These calculated values have been blurred a little, so none is exact.

The approximate HSE06 result for the 3D migration energy barrier E_m of interstitial copper (Cu_i) diffusion in LaAlO3 (R-3c, No. 167, rhombohedral, q = +2, unpaired electrons: 1) is 2.33 eV.
Approximate HSE06 | migration of the Hf_Al–Vac_Al pair in Al2O3 (R-3c, No. 167, corundum, q = -2) | energy of the highest-lying transition state in which the impurity atom moves | about 1.63 eV
Turning to an aluminum vacancy defect in theta-Al2O3, the approximate HSE06 transition level ε(−1/−2) measured down from the CBM amounts to 4.68 eV.
Note on antimonene on SnS: CBO (antimonene relative to SnS) with approximate r2SCAN+rVV10 with HSE06 band edges is -0.74 eV.
Using approximate r2SCAN, we find that the E_bind for F_O[+1] + In_Hf[−1] ⇌ (F_O–In_Hf)[0] (isolated defects minus complex) for the indium–fluorine complex (In_Hf–F_O) in m-HfO2 is about 0.76 eV.
System: the lithium–titanium complex (Li_i–Ti_Hf) in monoclinic HfO2 (P21/c, No. 14); functional: approximate HSE06; E_bind for neutral defects (isolated defects minus complex): about 1.67 eV.
The approximate r2SCAN segregation energy per point defect for a Σ = 19 (116) CSL boundary in Mo (model 2) missing both its loosely packed atom and its tightly packed atom is -2.9 eV.
